1. In7Ba2Ge (P-4m2, tetragonal): ML-DFT (r2SCAN) plasma frequency 4.0 eV